ML estimates for possibly hypothetical materials:

| Compound | Symmetry | Case | Method | Result |
|---|---|---|---|---|
| Ca2Fe2N3 | I4/m | - | ML-HSE06 | estimated E_gap 1.26 eV |
| HgBr2 | P-3m1 | (01-12) face | ML-r2SCAN+rVV10 | specific surface energy 0.19 J m-2 |